| formula | space group | system | method | remark | result |
|---|---|---|---|---|---|
| Cu₂InAlTe₄ | I-4, No. 82 | Mg atom occupying an In lattice site | ML-HSE | further charges may be stable | (1−/0) defect level above the top of the valence band 0.04 eV |
| Ce2Se3S3 | Pm | - | ML-r2SCAN+rVV10 | - | average LTC at 300 K excluding isotope scattering, from r2SCAN Boltzmann transport calculations 2.44 W/m·K |
| amorphous Al53Ag15Se32 | - | - | ML-r2SCAN+rVV10 | a learned potential made the glass | Young's modulus E 65 GPa |
| PbZn₃Ga(011) surface | Cmcm, No. 63 | - | ML-r²SCAN | - | work function Φ 4.17 eV |
| Rb₂Ag₃HgBr₅ | Pc, No. 7 | - | ML-r2SCAN+rVV10 | - | G 6.5 GPa |
| Fe₅SiB₂(211) surface | I4/mcm, No. 140 | - | ML-r²SCAN | - | surface energy per unit area 2.47 J/m2 |
| Nb₂W₂O₁₁ | R-3m, No. 166 | - | ML-HSE | - | optical dielectric constant 4.14 |
| NaCa₆AlSi₂P₉(112) surface | Pnma, No. 62 | - | ML-r²SCAN | - | CO adsorption energy using the regularized-restored SCAN (r²SCAN) functional -1.00 eV |
| film of orthorhombic AlGaN₂(010) [wurtzite (10-10)] on cubic CdTe(110) | - | - | ML-r2SCAN+rVV10 | this method failed a lab check | ideal work of separation 0.74 J/m2 |
| Y₃Ag₃Sb₄ | I-43d, No. 220 | vacant Y site | ML-HSE | further charges may be stable | (1−/0) defect level above the top of the valence band 0.04 eV |
| Ce2AuCuGa2 | Ibam | - | ML-r²SCAN | - | bare plasma frequency ωpl 2.33 eV |
| SiBOxNy glass (Si:B = 76:24, O:N = 44:56) | - | - | ML-r2SCAN+rVV10 | a learned potential made the glass | ΔEf -1.73 eV/atom |
| ScSb on a 6H-SiC(0001) substrate | - | - | ML-r2SCAN with HSE06 band edges | this method failed a lab check | electron injection barrier 1.05 eV |
| Ac₄Sb₂S₉ | Pnma, No. 62 | at 300 K | ML-r2SCAN+rVV10 | - | phonon thermal conductivity of the isotopically pure crystal 0.98 W/m·K |
| crystalline Ti₃Y/Al₂O₃, interfacial oxygen 2 nm⁻² | - | - | ML-r²SCAN | a learned potential made the glass | work per unit area to separate the interface without relaxation 3.90 J/m2 |
| ZnGaAsTe(010) surface | Pmn2₁, No. 31 | - | ML-r2SCAN+rVV10 | - | VBM depth below vacuum 5.01 eV |
| Y₁₆Sc₈CoRu₇ | P6₃mc, No. 186 | - | ML-r²SCAN | - | bare plasma frequency ωpl 1.27 eV |
| LaNbO₄ | C2/c, No. 15 | Mo atom occupying a Nb lattice site | ML-r2SCAN with HSE06 band edges | further charges may be stable | (1−/0) defect level above the top of the valence band 4.54 eV |
| Rb₃LaNp₂O₉ | P-3m1, No. 164 | La and Rb on each other's sites, charge: 0 | ML-r²SCAN | - | energy cost of swapping two nearby atoms 0.84 eV |
| TbErAg2Se4 | Cmm2 | Zr on Tb's site | ML-r2SCAN with HSE06 band edges | further charges may be stable; 4f levels left out | (0/1+) defect level above the top of the valence band 1.21 eV |
| Al₅Co₃Ag₃Ge₅(110) surface | P4mm, No. 99 | - | ML-r²SCAN | - | work function Φ 4.46 eV |
| junction between β-Ga₁.₇₅In₀.₂₅O₃ and β-Ga₁.₅In₀.₅O₃, coherently strained to (−201)-oriented β-Al₀.₅In₀.₅GaO₃ | - | - | an ML model of a dielectric-dependent hybrid + SOC | this method failed a lab check | VBM of β-In₀.₂₅Ga₁.₇₅O₃ relative to β-In₀.₅Ga₁.₅O₃ -0.13 eV |
| Pd₅In₃ on a Si(001) substrate, with Al segregated at the interface | - | - | ML-r²SCAN | - | specific interfacial energy 0.38 J/m2 |
| Cu₃SbSe₃ | Pnma, No. 62 | N atom occupying a Se lattice site | ML-HSE | further charges may be stable | (1−/0) defect level above the top of the valence band 0.00 eV |